Lu interstitial migration in TiPdLu in #216 (path: the easiest) was studied in ML-HSE06 on a learned potential's paths, where its migration energy ΔE_m equals 0.64 eV.
Within ML-DFT (r2SCAN), CdSe (0001) covered by Zr2Ni is found to have an interfacial energy γ of -0.67 J m⁻².
Zn5Te4Se in P3m1 was studied in ML-r2SCAN+rVV10, where its shear modulus of elasticity equals 24.7 GPa.
Within ML-DFT (r2SCAN), cadmium tin arsenide (CdSnAs2) in #122 is found to have an optical permittivity ε_opt of 14.9.